Properties predicted by machine learning:

ML-HSE06 + SOC gives Al0.0625Ga0.9375As/In0.1875Ga0.8125Sb on In0.625Al0.375As(001) (remark: this method failed a lab check) a conduction-band offset (In₀.₁₈₇₅Ga₀.₈₁₂₅Sb minus Al₀.₀₆₂₅Ga₀.₉₃₇₅As) of 0.55 eV.
ML-HSE06 + SOC gives the In₀.₁₂₅Al₀.₈₇₅As₀.₅P₀.₅/gallium phosphide interface on GaAs(001) (remark: this method failed a lab check) a conduction-band offset (GaP minus In₀.₁₂₅Al₀.₈₇₅As₀.₅P₀.₅) of 0.02 eV.
ML-HSE06 + SOC predicts that GaAs/In0.75Al0.25P on GaAs(110) (remark: this method failed a lab check) has a conduction-band offset (In₀.₇₅Al₀.₂₅P minus GaAs) of 0.17 eV.
ML-HSE06 + SOC gives the In₀.₇₅Al₀.₂₅As₀.₉₃₇₅Sb₀.₀₆₂₅/Hg₀.₃₁₂₅Cd₀.₆₈₇₅S₀.₃₁₂₅Se₀.₆₈₇₅ interface on InAs(001) (remark: this method failed a lab check) a conduction-band offset (Hg₀.₃₁₂₅Cd₀.₆₈₇₅S₀.₃₁₂₅Se₀.₆₈₇₅ minus In₀.₇₅Al₀.₂₅As₀.₉₃₇₅Sb₀.₀₆₂₅) of -0.33 eV.
ML-HSE06 + SOC gives the AlGaN (Al fraction 0.1875)/In₀.₁₂₅Al₀.₅Ga₀.₃₇₅N interface on In₀.₁₂₅Al₀.₈₇₅N(101̄0) (remark: this method failed a lab check) a conduction-band offset (In₀.₁₂₅Al₀.₅Ga₀.₃₇₅N minus Al₀.₁₈₇₅Ga₀.₈₁₂₅N) of -0.07 eV.
ML-HSE06 + SOC predicts that the SiGe (Ge fraction 0.875)/Zn₀.₀₆₂₅Cd₀.₃₇₅Mg₀.₅₆₂₅S interface on Ge(110) (remark: this method failed a lab check) has a conduction-band offset (Zn₀.₀₆₂₅Cd₀.₃₇₅Mg₀.₅₆₂₅S minus Si₀.₁₂₅Ge₀.₈₇₅) of 0.00 eV.
ML-HSE06 + SOC predicts that the In₀.₃₁₂₅Al₀.₂₅Ga₀.₄₃₇₅As₀.₂₅P₀.₇₅/zinc selenide interface on InSb(001) (remark: this method failed a lab check) has a conduction-band offset (ZnSe minus In₀.₃₁₂₅Al₀.₂₅Ga₀.₄₃₇₅As₀.₂₅P₀.₇₅) of 0.02 eV.
ML-HSE06 + SOC gives Al0.0625Ga0.9375As/Al0.375Ga0.625As0.875Sb0.125 on GaAs(001) (remark: this method failed a lab check) a conduction-band offset (Al₀.₃₇₅Ga₀.₆₂₅As₀.₈₇₅Sb₀.₁₂₅ minus Al₀.₀₆₂₅Ga₀.₉₃₇₅As) of 0.26 eV.
ML-HSE06 + SOC gives the In₀.₂₅Al₀.₅₆₂₅Ga₀.₁₈₇₅As₀.₅Sb₀.₅/gallium antimonide interface on GaSb(001) (remark: this method failed a lab check) a conduction-band offset (GaSb minus In₀.₂₅Al₀.₅₆₂₅Ga₀.₁₈₇₅As₀.₅Sb₀.₅) of -0.03 eV.
ML-HSE06 + SOC gives the gallium arsenide/ZnMgSe (Zn fraction 0.9375) interface on InP(001) (remark: this method failed a lab check) a conduction-band offset (Zn₀.₉₃₇₅Mg₀.₀₆₂₅Se minus GaAs) of 0.36 eV.
ML-HSE06 + SOC predicts that the Al₀.₀₆₂₅Ga₀.₉₃₇₅As₀.₅₆₂₅Sb₀.₄₃₇₅/GaAsSb (Sb fraction 0.6875) interface on In₀.₈₁₂₅Ga₀.₁₈₇₅As(110) (remark: this method failed a lab check) has a conduction-band offset (GaAs₀.₃₁₂₅Sb₀.₆₈₇₅ minus Al₀.₀₆₂₅Ga₀.₉₃₇₅As₀.₅₆₂₅Sb₀.₄₃₇₅) of 0.20 eV.
ML-HSE06 + SOC predicts that the In₀.₇₅Ga₀.₂₅As₀.₈₁₂₅Sb₀.₁₈₇₅/InAsP (P fraction 0.75) interface on GaSb(001) (remark: this method failed a lab check) has a conduction-band offset (InAs₀.₂₅P₀.₇₅ minus In₀.₇₅Ga₀.₂₅As₀.₈₁₂₅Sb₀.₁₈₇₅) of 0.30 eV.
ML-HSE06 + SOC gives the SiGe (Ge fraction 0.8125)/Si₀.₇₈₁₂₅Ge₀.₁₅₆₂₅Sn₀.₀₆₂₅ interface on Ge(110) (remark: this method failed a lab check) a conduction-band offset (Si₀.₇₈₁₂₅Ge₀.₁₅₆₂₅Sn₀.₀₆₂₅ minus Si₀.₁₈₇₅Ge₀.₈₁₂₅) of -0.29 eV.
ML-HSE06 + SOC gives the InGaAs (In fraction 0.5625)/InAlSb (In fraction 0.6875) interface on InP(001) (remark: this method failed a lab check) a conduction-band offset (In₀.₆₈₇₅Al₀.₃₁₂₅Sb minus In₀.₅₆₂₅Ga₀.₄₃₇₅As) of 0.73 eV.
ML-HSE06 + SOC predicts that the GaAsSb (Sb fraction 0.5)/AlGaAs (Al fraction 0.625) interface on In₀.₆₂₅Ga₀.₃₇₅As(001) (remark: this method failed a lab check) has a conduction-band offset (Al₀.₆₂₅Ga₀.₃₇₅As minus GaAs₀.₅Sb₀.₅) of 0.26 eV.
ML-HSE06 + SOC predicts that the GaAsSb (Sb fraction 0.9375)/In₀.₁₈₇₅Al₀.₈₁₂₅As₀.₅₆₂₅Sb₀.₄₃₇₅ interface on InP(001) (remark: this method failed a lab check) has a conduction-band offset (In₀.₁₈₇₅Al₀.₈₁₂₅As₀.₅₆₂₅Sb₀.₄₃₇₅ minus GaAs₀.₀₆₂₅Sb₀.₉₃₇₅) of 0.08 eV.